Rough figures, taken from calculations and perturbed at random

wurtzite GaN, Ge_Ga substitutional defect next to the N interstitial by approximate HSE06 -> complex binding energy with E_F at mid-gap -0.19 eV
monoclinic HfO2, S on O's site next to interstitial N by approximate HSE06 (remark: S_O–N_i(+1) can rearrange into a lower defect; S_O–N_i(-1) can rearrange into a lower defect; S_O–N_i can rearrange into a lower defect; a level of S_O–N_i may be missing) -> transition level above valence band (+1/-1) 3.41 eV
low quartz (SiO2), V_Si defect and substitutional As on the Si site on neighbouring sites by approximate HSE06 (remark: As_Si–v_Si(-3) may not be converged; As_Si–v_Si(-5) can rearrange into a lower defect; the host may rearrange around As_Si–v_Si(-5); As_Si–v_Si(-5) may not be converged) -> distance of the -3/-5 level below the conduction band 0.37 eV
GaAs, interstitial Al atoms carrying total charge +3, zinc-blende by approximate r2SCAN -> hopping barrier for long-range diffusion (in all three dimensions) 1.19 eV
4H-SiC (space group P63mc), Be substituting for Si next to the N_C substitutional defect by approximate HSE06 -> binding energy (positive if they attract) (Fermi level at the conduction band's bottom) 1.61 eV
GaP, -1 state of diffusing Br interstitials, zinc-blende by approximate r2SCAN (remark: The lowest form's or the saddle's largest moves, in the smaller cell and then in HSE06, add up to over 0.8 Å, so HSE06's value is less sure) -> hopping barrier for long-range diffusion (in all three dimensions) 1.32 eV
monoclinic ZrO2, gallium at a zirconium site by approximate HSE06 (remark: the host may rearrange around Ga_Zr(+1)) -> ε(+1/0) above the valence band maximum 0.27 eV
bulk 2H-MoS2, N replacing a S atom next to a V_Mo vacancy by approximate HSE06 (remark: N_S–v_Mo(-1) can rearrange into a lower defect; N_S–v_Mo can rearrange into a lower defect) -> binding energy associated with N_S(0) + v_Mo(-1) → N_S–v_Mo(-1) 0.12 eV